A H interstitial defect in β-CuSCN (space group P63mc, no. 186) was studied in ML-DD-RSH-CAM (remark: further charges may be stable), where its (0/-) charge transition level above the VBM equals 2.11 eV.
A Ge substitutional on P in Cu4SnP10 (copper tin phosphide) (space group R3m, no. 160) was studied in ML-r²SCAN with HSE06 band edges (remark: further charges may be stable), where its (0/-) charge transition level above the VBM equals 0.03 eV.
Within ML-r²SCAN with HSE06 band edges, P on Se's site in Na2PtSe2 (space group Cmc21) (remark: further charges may be stable) is found to have a (0/-) charge transition level above the VBM of 1.18 eV.
Within ML-HSE06, Au on Be's site in CaBe3SiSb4 (space group I41/a) (remark: further charges may be stable) is found to have a (0/-) charge transition level above the VBM of 0.01 eV.
Within ML-HSE06, a C substitutional on Sb in ordered GaSb0.125As0.875 (space group F-43m, no. 216) (remark: further charges may be stable) is found to have a (0/-) charge transition level above the VBM of 0.03 eV.
A Fe substitutional on Sc in Ca3Sc2Se6O18 (space group R-3c, no. 167) was studied in ML-PBE0 (remark: further charges may be stable), where its (0/-) charge transition level above the VBM equals 3.27 eV.
Within ML-r²SCAN with HSE06 band edges, antisite H on the Ca sublattice in C4H10CaN2O10 (space group C2/c, no. 15) (remark: further charges may be stable) is found to have a (0/-) charge transition level above the VBM of 2.60 eV.
Within ML-DD-RSH-CAM, a Co substitutional on Cd in CdAs2 (cadmium arsenide) (space group P41212, no. 92) (remark: further charges may be stable) is found to have a (0/-) charge transition level above the VBM of 1.26 eV.
Within ML-HSE06, a Mo substitutional on As in ordered InAs0.5P0.5 (space group R3m, no. 160) (remark: further charges may be stable) is found to have a (0/-) charge transition level above the VBM of 0.75 eV.
W on Sc's site in ScGaWO6 (space group C2/c) was studied in ML-r²SCAN with HSE06 band edges (remark: further charges may be stable), where its (0/-) charge transition level above the VBM equals 3.87 eV.
Within ML-r²SCAN with HSE06 band edges, Sc on In's site in In2S3 (space group I41/amd) (remark: further charges may be stable) is found to have a (0/-) charge transition level above the VBM of 2.30 eV.
N on S's site in Cu3Al3S4Se2 (space group C2) was studied in ML-HSE06 (remark: further charges may be stable), where its (0/-) charge transition level above the VBM equals 0.50 eV.